| crystal | space group | method | static dielectric constant |
|---|---|---|---|
| monoclinic Sn2Mn3O8 | #12 | ML-r2SCANh | 12.0 |
| KInSe2 | I4/mcm | ML-r2SCAN and r2SCAN+rVV10 | 9.3 |
| monoclinic rubidium carbonate | #15 | ML-DFT-r2SCAN | 6.43 |
| BaMgCdTe3 | C2/m | ML-r2SCAN and HSE06 | 15.9 |
| Ce7Ni2O16 | Cmmm | ML-r2SCAN+U, with HSE06's ε∞ | 26.4 |
| tetragonal CuCd4O5 | #87 | ML-DFT-r2SCAN | 21.6 |
| triclinic RbHSeO3 | #2 | ML-DFT-r2SCAN | 5.98 |
| monoclinic Ca2ZnBiP | #11 | ML-r2SCAN and r2SCAN+rVV10 | 19.4 |
| monoclinic tin(IV) sulfate | #14 | ML-DFT-r2SCAN | 6.29 |
| NaAlSi2O6 | C2/c | ML-DFT-r2SCAN | 7.3 |
| K4La3BiO8 | R-3m | ML-PBEsol+U | 27.0 |
| SrPO3F | P21/c | ML-DFT-r2SCAN | 7.3 |